Estimates from a network trained on simulations (not first-principles results):

compound & space group & system & functional & remark & result \\
\hline
Sr5(SbO4)3(O2) & P-31m & - & ML-r2SCAN meta-GGA & - & estimated bandgap energy 0.00 eV \\
Fm$\bar{3}$m K$_2$Te(110) on top of Fm$\bar{3}$m BaTe(100) & - & - & ML-r2SCAN+rVV10 & this method failed a lab check & work of separation per unit area 0.41 J/m² \\
orthorhombic H$_4$K$_6$S & Cmcm, #63 & - & ML-r2SCAN+rVV10 & without LO-TO splitting & highest phonon wavenumber at q = 0 (without LO–TO splitting) 958 1/cm \\
orthorhombic MgO$_{11}$Ti$_5$ & Cmc2$_1$, #36 & - & ML-r2SCAN meta-GGA & - & m$_h$* 4.5 mₑ \\
tetragonal ordered Sn$_{0.25}$Ge$_{0.5}$Si$_{0.25}$ & P$\bar{4}$m2, #115 & point defect Al$_{Ge}$ & ML-r2SCAN with HSE06 band edges & further charges may be stable & E(0/−) - E$_{VBM}$ 0.01 eV \\
hexagonal BiNi$_2$S$_2$ & P6$_3$/mmc, #194 & nickel vacancy hopping, path: the easiest & ML-r2SCAN+rVV10 on a learned potential's paths & - & E$_m$ 1.33 eV \\
cubic NiO$_8$Sn$_6$(211) surface & Fm$\bar{3}$m, #225 & - & ML-r2SCAN meta-GGA & - & E$_{ads}$ of H$_2$O (r2SCAN) -0.91 eV \\
LiTi18B12N13 & Cmme & - & ML-r2SCAN meta-GGA & - & estimated bandgap energy 0.00 eV \\
1L-α-In$_2$Se$_3$ (octahedral In down) on a Co(10$\bar{1}$0) electrode & - & - & ML-r2SCAN+rVV10 & - & W$_{ad}$ (unrelaxed) 3.11 J/m² \\
In$_{0.1875}$Al$_{0.125}$Ga$_{0.6875}$As/Al$_{0.0625}$Ga$_{0.9375}$As$_{0.75}$P$_{0.25}$ interface on GaAs(001) & - & - & ML-HSE06+SOC & this method failed a lab check & ΔE$_c$ (second layer relative to the first layer) 0.23 eV \\
Fe5Si2B & I4/mcm & (101) surface & ML-RPBE & - & RPBE E$_{ad}$(OH) -0.57 eV \\
LiRuSn4 & I4/mcm & - & ML-r2SCAN meta-GGA & - & ω$_p$ 3.26 eV \\
monoclinic Al$_4$CdP$_4$Se & Cm, #8 & - & ML-r2SCANh & - & static k value 9.5 \\
Na$_{6}$CoBr$_{8}$ & Imm2, no. 44 & - & ML-r2SCAN+U & - & m$_h$* 4.2 mₑ \\
rhombohedral B$_2$Ba$_2$MgO$_6$ & R$\bar{3}$m, #166 & point defect Ge$_{B}$ & ML-r2SCAN with HSE06 band edges & further charges may be stable & E(0/−) - E$_{VBM}$ 3.06 eV \\
tetragonal CrO$_6$SbSn(100) surface & P4$_2$nm, #102 & from the bulk band edges & ML-r2SCAN+U & - & ionization energy 7.89 eV \\
ErGa$_2$ in contact with Ge(111) & - & - & ML-r2SCAN with HSE06 band edges & this method failed a lab check; 4f levels left out & Schottky barrier Φ$_n$ 0.38 eV \\
Ga in contact with 3C-SiC(100) & - & - & ML-r2SCAN with HSE06 band edges & this method failed a lab check & Schottky barrier Φ$_n$ 0.48 eV \\
Bi2Mn2O7 & Fd-3m & - & ML-r2SCAN+U and HSE06 & - & high-frequency relative permittivity 8.2 \\
α-Al$_4$C$_4$Si & - & point defect Vac$_{C}$ & ML-HSE06 hybrid DFT & further charges may be stable & E(+/0) - E$_{VBM}$ 1.71 eV \\
amorphous Si$_{19.1}$B$_{17.7}$O$_{60}$N$_{3.2}$ & - & - & ML-r2SCAN+rVV10 & a learned potential made the glass & gravimetric density 2.05 g/cm3 \\
R$\bar{3}$m MgB$_9$N(0001) on a F$\bar{4}$3m InP(110) substrate & - & - & ML-r2SCAN+rVV10 with HSE06 band edges & - & ΔE$_v$ (film relative to the substrate) 0.15 eV \\
monoclinic HfO$_6$Sr$_2$W & P2$_1$/c, #14 & - & ML-r2SCAN+U and HSE06 & - & high-frequency relative permittivity 4.81 \\
1L-PbI$_2$ on an Au(111) electrode & - & - & ML-r2SCAN+rVV10 & - & W$_{ad}$ (unrelaxed) 0.40 J/m² \\
orthorhombic Cu$_4$Sr$_3$Zn$_4$ & Immm, #71 & - & ML-r2SCAN meta-GGA & - & ρ(300 K) 21.2 uOhm cm \\
rhombohedral CsN$_8$Sc$_4$Zr$_3$(01$\bar{1}$5) surface & R$\bar{3}$m, #166 & - & ML-DFT (PBEsol) & - & vacuum work function 2.23 eV \\
rhombohedral Ca$_2$Ni$_3$(10$\bar{1}$7) surface & R$\bar{3}$m, #166 & - & ML-r2SCAN+rVV10 & - & vacuum work function 2.90 eV \\
tetragonal CZGeS & I$\bar{4}$, #82 & point defect Li$_{Zn}$ & ML-r2SCAN with HSE06 band edges & further charges may be stable & E(0/−) - E$_{VBM}$ 0.07 eV \\
monoclinic C$_4$Sc$_5$Zr & C2/m, #12 & - & ML-r2SCAN meta-GGA & - & ρ(300 K) 67 uOhm cm \\
1L-BiOI on a Rh(111) electrode & - & - & ML-r2SCAN+rVV10 with HSE06 band edges & this method failed a lab check & Schottky barrier Φ$_n$ -0.41 eV \\
orthorhombic AlC$_3$Co$_3$(210) surface & Pmma, #51 & - & ML-r2SCAN+rVV10 & - & vacuum work function 4.79 eV \\
rhombohedral K$_8$Rh$_7$S$_8$Se$_8$Y(11$\bar{2}$0) surface & R3m, #160 & - & ML-r2SCAN+rVV10 & - & surface formation energy 0.86 J/m² \\